The numbers that follow are not calculations or measurements: all are machine-learned estimates of what the specified method would give. Some random noise has been added.

In the case of the Li-on-Ge substitution and Be substituting for Si side by side in SiGe, ordered as zinc blende (the real alloy is random), the binding energy (separated minus paired, all defects neutral) from surrogate HSE06 is 1.27 eV.
Within the surrogate HSE06 approximation, the pair binding energy (energy of the isolated neutral defects minus that of the neutral pair) for substitutional Re on the Si site and a single Fe atom replacing Ge in adjacent positions in the SiGe (F-43m) lattice takes the value 1.5 eV.
For the defect-pair binding energy for the nearest-neighbour configuration of S on the Si sublattice and one Ti atom in an interstitial position in Si (Fd-3m) (remark: all defects neutral), the surrogate HSE06 value is about 1.3 eV.
Using surrogate HSE06, we find that the pair binding strength (energy by which the neutral pair lies below its separate neutral constituents) for the Cl_i defect and an extra Na atom between lattice sites on neighbouring sites in silicon is about 1.3 eV.
System: Ni on a host lattice site as a nearest neighbour of the vanadium interstitial in Si; functional: surrogate HSE06; pair binding energy (energy of the isolated neutral defects minus that of the neutral pair): 2.24 eV.
